Estimated by a model fitted to DFT

compound; theory; remark; result
I4/m Ta4N5(100) on P63/mmc Ta2GaC(0001); ML-r²SCAN+rVV10; -; work of separation per unit area 3.81 J/m^2
fcc Pb(100) on η′-Cu6Sn5(100); ML-r²SCAN+rVV10; -; work of separation per unit area 1.17 J/m^2
cubic BaNbO3(110) on orthorhombic FeSe2(101); ML-r²SCAN+rVV10; this method failed a lab check: work of separation; work of separation per unit area 1.2 J/m^2
orthorhombic PdF4(110) on tetragonal SrMoO4(101); ML-r²SCAN+rVV10; -; work of separation per unit area 0.72 J/m^2
P63/mmc Pt2B(10-10) on Pm-3n Mo3Ge(100); ML-r²SCAN+rVV10; -; work of separation per unit area 4.27 J/m^2
Mg(0001) on a HfO2(100) (polar orthorhombic hafnia structure) substrate; ML-r²SCAN+rVV10; this method failed a lab check: a work of adhesion's change between two substrates; interface separation energy 0.95 J/m^2
bcc Cs(110) on monoclinic Ta2Se3(10-1); ML-r²SCAN+rVV10; -; work of separation per unit area 0.79 J/m^2
Fm-3m TaC(100) on Cmcm TaB(010); ML-r²SCAN+rVV10; -; work of separation per unit area 6.15 J/m^2
Fm-3m VN(100) on P-4m2 AlGaAs2(001) [zincblende (100)]; ML-r²SCAN+rVV10; this method failed a lab check: work of separation; work of separation per unit area 1.13 J/m^2
orthorhombic YSi(010) on rhombohedral RbLaO2(0001); ML-r²SCAN+rVV10; this method failed a lab check: work of separation; work of separation per unit area 0.23 J/m^2
palmierite-type Ba3V2O8(0001) on tetragonal LaOF(100); ML-r²SCAN+rVV10; -; work of separation per unit area 0.71 J/m^2
P-4m2 AlGaAs2(100) [zincblende (110)] on Fd-3m ZnAl2O4(110); ML-r²SCAN+rVV10; -; work of separation per unit area 1.69 J/m^2
orthorhombic ZrPtGe(101) on hexagonal MoSe2(0001); ML-r²SCAN+rVV10; this method failed a lab check: work of separation; work of separation per unit area 0.67 J/m^2
tetragonal CuGaSe2(101) on PbFCl-type NdSF(001); ML-r²SCAN+rVV10; -; work of separation per unit area 0.39 J/m^2
hexagonal PrBr3(10-10) on trigonal CaMg2Sb2(0001); ML-r²SCAN+rVV10; -; work of separation per unit area 0.33 J/m^2
TaN(10-10) (P-6m2) on tetragonal Hf3Te2(001); ML-r²SCAN+rVV10; -; work of separation per unit area 0.47 J/m^2
P63/mmc La(0001) on R-3m RbSmSe2(0001); ML-r²SCAN+rVV10; this method failed a lab check: work of separation; work of separation per unit area 0.34 J/m^2
fluorite-type NiSi2(111) on hexagonal Zr(10-10); ML-r²SCAN+rVV10; -; work of separation per unit area 3.65 J/m^2
bcc Ra(110) on cubic La(100); ML-r²SCAN+rVV10; -; work of separation per unit area 0.87 J/m^2
Pm-3m SrHg(110) on C2/m Ni3Sn4(20-1); ML-r²SCAN+rVV10; -; work of separation per unit area 1.68 J/m^2
rock-salt TbN(100) on α-NdB3O6(10-1); ML-r²SCAN+rVV10; -; work of separation per unit area 1.29 J/m^2
hexagonal Ru(0001) on fcc Pd(110); ML-r²SCAN+rVV10; -; work of separation per unit area 3.96 J/m^2
Cu3Au-type PaIr3(100) on orthorhombic BaCl2(001); ML-r²SCAN+rVV10; this method failed a lab check: work of separation; work of separation per unit area 0.96 J/m^2
fcc Pd(111) on hexagonal K3Sb(10-11); ML-r²SCAN+rVV10; this method failed a lab check: work of separation; work of separation per unit area 1.52 J/m^2